Machine-learning estimates, not calculations

[surrogate HSE06 hybrid DFT] carbon (C) (space group Fd3̄m), Zn–Mn defect pair (Zn_C–Mnᵢ): E_b ((Zn_C–Mnᵢ) (q = -1) formed from Zn_C (q = -2) + Mnᵢ (q = +1), > 0 is attractive) = 3.7 eV
[ML-HSE06 hybrid DFT] cubic gallium monoarsenide, Si–Ni defect pair (Si_As–Niᵢ): E_b ((Si_As–Niᵢ) (q = -1) formed from Si_As (q = -1) + Niᵢ (q = 0), > 0 is attractive) = 0.22 eV
[ML-r2SCAN meta-GGA] orthorhombic disilicon dinitride oxide, interstitial Y diffusion, q = +3: migration barrier = 1.23 eV
[ML-predicted HSE06 hybrid DFT] diamond cubic elemental silicon, Mn–Na defect pair (Mnᵢ–Naᵢ): E_b ((Mnᵢ–Naᵢ) (q = +1) formed from Mnᵢ (q = 0) + Naᵢ (q = +1), > 0 is attractive) = 0.26 eV
[surrogate HSE06 hybrid DFT] zinc-blende gallium monophosphide, Na–Sn defect pair (Na_Ga–Sn_Ga): E_b (Fermi energy at the valence band edge, > 0 is attractive) = 0.25 eV
[ML-estimated r2SCAN meta-GGA] BeO (space group P63mc), In migration by the interstitial mechanism, wurtzite, charge +3: migration barrier = 1.75 eV
[estimated HSE06 hybrid DFT] wurtzite aluminium nitride (space group P6₃mc), Ta–K defect pair (Ta_Al–Kᵢ) (remark: shallow levels aren't counted): acceptor ionization energy (-/0) = 4.81 eV
[ML-estimated HSE06 hybrid DFT] hafnium(IV) silicate (HfSiO₄) (space group I4₁/amd), I–N defect pair (I_O–N_O): E_b (Fermi energy at mid-gap, > 0 is attractive) = 0.69 eV
[ML-HSE06 hybrid DFT] monoclinic hafnium dioxide, C–vacancy pair moving on the O sublattice, q = -2: migration barrier = 3.21 eV
[ML-estimated HSE06 hybrid DFT] cubic Sc2O3 (space group Ia-3), N on O's site next to W on Sc's site: E_b ((N_O–W_Sc) (q = -1) formed from N_O (q = -1) + W_Sc (q = 0), > 0 is attractive) = 0.62 eV
[surrogate HSE06 hybrid DFT] β-carborundum, P–Fe defect pair (P_Si–Feᵢ): E_b (neutral defects, > 0 is attractive) = 0.05 eV
[surrogate HSE06 hybrid DFT] wurtzite gallium mononitride (space group P6₃mc), vacancy–Li defect pair (v_N–Liᵢ): E_b ((v_N–Liᵢ) (q = 0) formed from v_N (q = -1) + Liᵢ (q = +1), > 0 is attractive) = 1.29 eV
[ML-HSE06 hybrid DFT] rutile GeO2 (space group P42/mnm), Ba on Ge's site next to Zn on Ge's site (remark: shallow levels aren't counted): trap level E_t − E_v (4-/3-) = 2.9 eV
[surrogate HSE06 hybrid DFT] rutile tin(IV) oxide, Ca–F defect pair (Ca_Sn–F_O) (remark: shallow levels aren't counted): trap depth E_c − E_t (-/0) = 1.93 eV
[ML-HSE06 hybrid DFT] cubic yttrium(III) oxide, P–vacancy defect pair (P_O–v_O): E_b ((P_O–v_O) (q = +3) formed from P_O (q = +1) + v_O (q = +2), > 0 is attractive) = 0.52 eV
[ML-HSE06 hybrid DFT] α-quartz SiO2 (space group P3221), As on O's site next to interstitial K: E_b (neutral defects, > 0 is attractive) = 5.05 eV
[ML-HSE06 hybrid DFT] BN (space group F-43m), Al on B's site next to O on N's site (remark: shallow levels aren't counted): trap level E_t − E_v (-/+) = 4.87 eV
[estimated HSE06 hybrid DFT] tetragonal tin(II) oxide, Be–Li defect pair (Be_Sn–Liᵢ): E_b (neutral defects, > 0 is attractive) = 0.72 eV
[ML-estimated HSE06 hybrid DFT] HfZrO4 (space group Pc), In on Zr's site next to interstitial C, an ordered alloy: E_b ((In_Zr–Cᵢ) (q = 0) formed from In_Zr (q = -1) + Cᵢ (q = +1), > 0 is attractive) = 0.49 eV
[estimated HSE06 hybrid DFT] corundum (aluminium oxide), C–O defect pair (C_O–Oᵢ): E_b ((C_O–Oᵢ) (q = 0) formed from C_O (q = 0) + Oᵢ (q = 0), > 0 is attractive) = 3.3 eV
[ML-HSE06 hybrid DFT] zinc-blende CdTe (space group F-43m), As on Te's site next to interstitial F: E_b (Fermi energy at mid-gap, > 0 is attractive) = -0.26 eV
[ML-estimated HSE06 hybrid DFT] zinc-blende gallium(III) antimonide, vacancy–Cr defect pair (v_Ga–Crᵢ): E_b (neutral defects, > 0 is attractive) = 1.9 eV
[ML-predicted HSE06 hybrid DFT] bixbyite indium sesquioxide (space group Ia3̄), C–S defect pair (C_O–S_O): E_b (neutral defects, > 0 is attractive) = 0.86 eV
[surrogate HSE06 hybrid DFT] 2H-molybdenum(IV) sulfide, Hf–Zr defect pair (Hf_Mo–Zr_Mo): E_b ((Hf_Mo–Zr_Mo) (q = -3) formed from Hf_Mo (q = -1) + Zr_Mo (q = -2), > 0 is attractive) = -0.72 eV
[ML-HSE06 hybrid DFT] indium gallium zinc oxide (InGaZnO₄) (space group P2/m), Be–Li defect pair (Be_In–Li_Zn), compositionally ordered alloy (remark: shallow levels aren't counted): trap level E_t − E_v (+/2+) = 0.01 eV
[surrogate r2SCAN meta-GGA] ZrO2 (space group P42/nmc), Si migration by the vacancy mechanism, tetragonal, on Zr's site, paired with a vacancy of Zr, charge -4: migration barrier = 3.5 eV
[ML-HSE06 hybrid DFT] CuAu-I ordered InGaAs₂ (space group P4̄m2), Na–vacancy defect pair (Na_Ga–v_Ga), compositionally ordered alloy: E_b ((Na_Ga–v_Ga) (q = -1) formed from Na_Ga (q = 0) + v_Ga (q = -1), > 0 is attractive) = 1.08 eV
[ML-HSE06 hybrid DFT] hexagonal La2O3 (space group P-3m1), Al on La's site next to Re on La's site (remark: shallow levels aren't counted): trap level E_t − E_v (3-/2-) = 4.85 eV
[ML-r2SCAN meta-GGA] diamond-cubic germanium, interstitial Ta diffusion, q = 0: migration barrier = 1.78 eV
[ML-r2SCAN meta-GGA] rock-salt titanium(IV) carbide, In–vacancy pair moving on the Ti sublattice: migration barrier = 5.34 eV
[surrogate HSE06 hybrid DFT] β-trisilicon tetranitride (space group P6₃/m), C–Zr defect pair (C_Si–Zr_Si): E_b ((C_Si–Zr_Si) (q = +1) formed from C_Si (q = +1) + Zr_Si (q = 0), > 0 is attractive) = 1.03 eV
[ML-estimated r2SCAN meta-GGA] garnet Y₃Al₅O₁₂, interstitial In diffusion, q = +1: migration barrier = 0.82 eV